Approximate values: calculated results with some random noise added.

The approximate r²SCAN+rVV10 with HSE06 band edges number for the conduction-band offset (MgPSe$_{3}$ minus WSe$_{2}$) of a bilayer with MgPSe$_{3}$ on top of WSe$_{2}$ is -0.35 eV.
Approximate r²SCAN+rVV10 with HSE06 band edges predicts the conduction-band offset (WS$_{2}$ minus MoTe$_{2}$) for a bilayer with WS$_{2}$ on top of MoTe$_{2}$ to be -0.63 eV.
The approximate r²SCAN+rVV10 with HSE06 band edges number for the conduction-band offset (Mo$_{0.5}$W$_{0.5}$S$_{2}$ minus GeSe) of a bilayer with Mo$_{x}$W$_{1-x}$S$_{2}$ (x = 0.5) on top of GeSe is -0.65 eV.
Entry for a bilayer with SnSb$_{2}$Te$_{4}$ on top of PbI$_{2}$: approximate r²SCAN+rVV10 with HSE06 band edges conduction-band offset (SnSb$_{2}$Te$_{4}$ minus PbI$_{2}$) = about 0.58 eV.
The table lists the approximate r²SCAN+rVV10 with HSE06 band edges conduction-band offset (HfSe$_{2}$ minus PtS$_{2}$) for HfSe2 on PtS2 as -0.90 eV.
Property: conduction-band offset (LaOCl minus WSe$_{2}$); system: a bilayer with LaOCl on top of WSe$_{2}$; approximate r²SCAN+rVV10 with HSE06 band edges value: 1.22 eV.
The approximate r²SCAN+rVV10 with HSE06 band edges functional places the conduction-band offset (BiOCl minus Mg(OH)$_{2}$) for a bilayer with BiOCl on top of Mg(OH)$_{2}$ (remark: unreliable, as it has next to no gap) at about -3.2 eV.
For a bilayer with LaOBr on top of PdSe$_{2}$, approximate r²SCAN+rVV10 with HSE06 band edges gives the conduction-band offset (LaOBr minus PdSe$_{2}$) as 1.48 eV.
When a bilayer with MoO$_{3}$ on top of HfSe$_{3}$ (remark: unreliable, as it has next to no gap) is treated with approximate r²SCAN+rVV10 with HSE06 band edges, the conduction-band offset (MoO$_{3}$ minus HfSe$_{3}$) is -0.82 eV.
